tetragonal Ni15Ge2AsP3 (space group P4/mmm, #123) / ML-r²SCAN / predicted band gap 0.00 eV
(110) tetragonal BiHgO2I surface (space group P4mm, #99) / ML-r²SCAN / IP 6.02 eV
orthorhombic Y18Mn3In15Ag3Pd (space group Pmm2, #25) / ML-r²SCAN / predicted band gap 0.00 eV
cubic Pd7Ni5Al4 (space group P-43m, #215) / ML-r²SCAN / shear modulus μ 60 GPa
orthorhombic Ba2Sr2Ca2AgPd (space group Cmcm, #63) / ML-r²SCAN / shear modulus μ 9.3 GPa
K2ZnSn (space group Cmcm), Sn and K on each other's sites, charge: 0 / ML-r2SCAN+rVV10 / antisite pair formation energy (nearby sites) 1.98 eV
junction between GaAs and GaAsP (P fraction 0.6875) on a (001) GaP substrate / ML-HSE06 + SOC (remark: this method failed a lab check) / ΔEv (first layer relative to the second layer) 0.45 eV
amorphous Se53Ge34S7Ga6 / ML-r2SCAN+D3 (remark: a learned potential made the glass) / predicted electronic band gap ignoring tail states 1.67 eV
Zr2VPt (space group P4/mmm) / ML-r²SCAN / r2SCAN plasma frequency 3.15 eV
AuCu/BAs(001) interface / ML-r²SCAN / interfacial energy σ 0.77 J m-2
Fd-3m PrMg2(111) on R-3m CuGaO2(01-12) / ML-r2SCAN+rVV10 (remark: this method failed a lab check) / interfacial work of separation 1.87 J m-2
(112) tetragonal ordered In0.5Al0.5P surface (space group P-4m2, #115) / ML-r²SCAN / surface energy σ 0.85 J m-2